Estimates for ideal, clean interfaces

Formula	Method	Remark	Work of separation [J/m²]
cubic TiW(111) [bcc (111)] grown on trigonal V<sub>6</sub>C<sub>5</sub>(0001)	ML-predicted r²SCAN+rVV10	-	5.11
Pm-3m HoTl(110) on Cmcm BaPd(111)	ML-predicted r²SCAN+rVV10	-	1.61
cubic cesium hexachloroplatinate (111) on a rhombohedral RbDyO2(0001) substrate	ML-predicted r²SCAN+rVV10	-	0.44
tetragonal LaOF(101) grown on orthorhombic Ag<sub>2</sub>BaSnS<sub>4</sub>(100)	ML-predicted r²SCAN+rVV10	-	0.59
PbFCl-type LaSF(001) grown on orthorhombic SrHfO<sub>3</sub>(101)	ML-predicted r²SCAN+rVV10	-	1.46
F-43m BeTe(111)A on P21 Te2O5(100)	ML-predicted r²SCAN+rVV10	-	1.57
tetragonal Y2BiO2(001) on a tetragonal copper zinc germanium sulfide (110) substrate	ML-predicted r²SCAN+rVV10	this method failed a lab check: work of separation	2.33
L12 VRh<sub>3</sub>(111) grown on bcc Nb(110)	ML-predicted r²SCAN+rVV10	-	5.06
P-6m2 MoC(10-10) on F-43m CuI(110)	ML-predicted r²SCAN+rVV10	this method failed a lab check: work of separation	1.12
cubic La(100) grown on α-Al(111)	ML-predicted r²SCAN+rVV10	-	2.12
C15 LuIr<sub>2</sub>(110) grown on fcc Cu(110)	ML-predicted r²SCAN+rVV10	-	4.51
hexagonal Tc(10-10) grown on cubic Mo<sub>3</sub>Ge(111)	ML-predicted r²SCAN+rVV10	-	4.79